# Surrogate-model predictions (not simulated directly)

We ran ML-r²SCAN with HSE06 band edges on titanium at the lanthanum position in La2O5Si (No. 15) (remark: further charges may be stable) and found that its E(+1/0) - E_VBM is 3.86 eV.
We ran ML-DD-RSH-CAM on a sulfur-on-copper antisite in AlCuSSe (No. 25) (remark: further charges may be stable) and found that its E(+1/0) - E_VBM is 0.48 eV.
When Al on Si's site in AgCuCdSiTe4 (I-4) is calculated with ML-r²SCAN+rVV10 with HSE06 band edges (remark: further charges may be stable), the E(+1/0) - E_VBM is 0.01 eV.
When a strontium-on-magnesium antisite in MgO2Sr (No. 63) is calculated with ML-DD-RSH-CAM (remark: further charges may be stable), the E(+1/0) - E_VBM is 1.80 eV.
When a lead vacancy in PbS4Zr (No. 88) is calculated with ML-r²SCAN with HSE06 band edges (remark: further charges may be stable), the E(+1/0) - E_VBM is 0.57 eV.
When silicon at the gallium position in Ga3N3OZn (No. 1) is calculated with ML-DFT-HSE06 (remark: further charges may be stable), the E(+1/0) - E_VBM is 2.60 eV.
We ran ML-DFT-HSE06 on manganese at the magnesium position in MgO (No. 186) (remark: further charges may be stable) and found that its E(+1/0) - E_VBM is 1.98 eV.
We ran ML-DFT-HSE06 on hydrogen at the oxygen position in Cd2GeO4 (No. 95) (remark: further charges may be stable) and found that its E(+1/0) - E_VBM is 2.49 eV.
We ran ML-DD-RSH-CAM on Ga on N's site in Ga3SnCN3 (P21) (remark: further charges may be stable) and found that its E(+1/0) - E_VBM is 1.67 eV.
We ran ML-r²SCAN+rVV10 with HSE06 band edges on sulfur at the phosphorus position in BeGaP3Si (No. 4) (remark: further charges may be stable) and found that its E(+1/0) - E_VBM is 1.81 eV.
When antimony at the germanium position in GePdS3 (No. 12) is calculated with ML-r²SCAN+rVV10 with HSE06 band edges (remark: further charges may be stable), the E(+1/0) - E_VBM is 1.39 eV.
When Ni on Si's site in Ga2SiSe (I-42d) is calculated with ML-DD-RSH-CAM (remark: further charges may be stable), the E(+1/0) - E_VBM is 0.11 eV.
We ran ML-DFT-HSE06 on Sb on Te's site in CsLaTe2 (R-3m) (remark: further charges may be stable) and found that its E(+1/0) - E_VBM is 0.44 eV.
When a niobium interstitial in N3NbSr2 (No. 15) is calculated with ML-r²SCAN with HSE06 band edges (remark: further charges may be stable), the E(+1/0) - E_VBM is 2.29 eV.
We ran ML-DFT-HSE06 on fluorine at the oxygen position in Ag10O13Si4 (No. 2) (remark: further charges may be stable) and found that its E(+1/0) - E_VBM is 1.58 eV.
We ran ML-DFT-HSE06 on cobalt at the magnesium position in ordered Mg0.5Zn0.5S (No. 115) (remark: further charges may be stable) and found that its E(+1/0) - E_VBM is 0.19 eV.
We ran ML-r²SCAN with HSE06 band edges on Fe on Li's site in Li4SrP2 (R-3m) (remark: further charges may be stable) and found that its E(+1/0) - E_VBM is 1.07 eV.
When a hydrogen interstitial defect in Al2O5Ta (No. 143) is calculated with ML-DFT-HSE06 (remark: further charges may be stable), the E(+1/0) - E_VBM is 0.97 eV.
When fluorine at the oxygen position in AlInO3 (No. 194) is calculated with ML-DFT-HSE06 (remark: further charges may be stable), the E(+1/0) - E_VBM is 4.05 eV.
We ran ML-DD-RSH-CAM on an oxygen vacancy in O17Ta2Zr6 (No. 46) (remark: further charges may be stable) and found that its E(+1/0) - E_VBM is 4.92 eV.
When a ruthenium vacancy in Br6PoRu (No. 148) is calculated with ML-r²SCAN+rVV10 with HSE06 band edges (remark: further charges may be stable), the E(+1/0) - E_VBM is 0.30 eV.
We ran ML-DFT-HSE06 on zirconium at the yttrium position in BaF2O7Si2Y2 (No. 2) (remark: further charges may be stable) and found that its E(+1/0) - E_VBM is 5.13 eV.
When niobium at the zirconium position in polar orthorhombic O2Zr is calculated with ML-DFT-HSE06 (remark: further charges may be stable), the E(+1/0) - E_VBM is 3.72 eV.
When Eu on Ba's site in Ba2ZnO3 (C2/c) is calculated with ML-DFT-HSE06 (remark: further charges may be stable), the E(+1/0) - E_VBM is 2.27 eV.